At the ML-r2SCAN level, LaAgIn6 (P4/mmm) shows an imaginary part of the dielectric function at 633 nm of 28.3.
According to ML-r2SCAN, RhAl₂Zn₉ (R-3m, No. 166) has an imaginary part of the dielectric function at 633 nm of 33.7.
According to ML-r2SCAN, Y₂Pd₄Ga₃Sn (P-4m2, No. 115) has an imaginary part of the dielectric function at 633 nm of 12.3.
At the ML-r2SCAN+rVV10 level, Sr₂Mg₂Bi₃Au₉ (P3m1, No. 156) shows an imaginary part of the dielectric function at 633 nm of 21.5.
At the ML-r2SCAN+rVV10 level, Sr₄CuTe₄AuSe₄ (P1, No. 1) shows an imaginary part of the dielectric function at 633 nm of 4.2.
At the ML-r2SCAN level, Y₅Rh₅Ga (Cmcm, No. 63) shows an imaginary part of the dielectric function at 633 nm of 18.9.
At the ML-r2SCAN level, Y₃Ag₄In₄ (Immm, No. 71) shows an imaginary part of the dielectric function at 633 nm of 14.6.
According to ML-r2SCAN, Ca2Rh3PdSi4 (P-4m2) has an imaginary part of the dielectric function at 633 nm of 10.2.
According to ML-r2SCAN, Ca₅Mg₂ (R-3m, No. 166) has an imaginary part of the dielectric function at 633 nm of 4.4.
At the ML-r2SCAN level, Ga2YPd2AgIn3 (Amm2) shows an imaginary part of the dielectric function at 633 nm of 26.5.
At the ML-r2SCAN level, SrCu₅As₃ (Cmcm, No. 63) shows an imaginary part of the dielectric function at 633 nm of 9.5.
At the ML-r2SCAN level, Mo₂FeBe₂ (P4/mbm, No. 127) shows an imaginary part of the dielectric function at 633 nm of 27.3.
According to ML-r2SCAN, FeCo₇ (Cmmm, No. 65) has an imaginary part of the dielectric function at 633 nm of 19.2.
According to ML-r2SCAN, In₂Sn₃S₆ (Immm, No. 71) has an imaginary part of the dielectric function at 633 nm of 7.0.
At the ML-r2SCAN level, P₂Ni₃Sn (P-3m1, No. 164) shows an imaginary part of the dielectric function at 633 nm of 19.5.
At the ML-r2SCAN level, WFeRuIr (Pmmm) shows an imaginary part of the dielectric function at 633 nm of 44.6.
According to ML-r2SCAN, ErPd₃Si₂ (Imma, No. 74) has an imaginary part of the dielectric function at 633 nm of 14.7.
At the ML-r2SCAN level, CaLaY₁₅Ag₂ (R-3m, No. 166) shows an imaginary part of the dielectric function at 633 nm of 17.1.
At the ML-r2SCAN level, Zr6InCu2Te18Rh12 (Fmm2) shows an imaginary part of the dielectric function at 633 nm of 15.4.
At the ML-r2SCAN level, BaFeCoAs₂ (I-4m2, No. 119) shows an imaginary part of the dielectric function at 633 nm of 13.5.
According to ML-r2SCAN, Ba₂RhIrSn₄ (Amm2, No. 38) has an imaginary part of the dielectric function at 633 nm of 10.9.
At the ML-r2SCAN level, V₁₂MoGe₃ (Fm-3, No. 202) shows an imaginary part of the dielectric function at 633 nm of 30.7.
According to ML-r2SCAN, Zr2Al3Cu26RhAu4 (P-4m2) has an imaginary part of the dielectric function at 633 nm of 19.2.
According to ML-r2SCAN, Mg₂AgZn (Fm-3m, No. 225) has an imaginary part of the dielectric function at 633 nm of 19.7.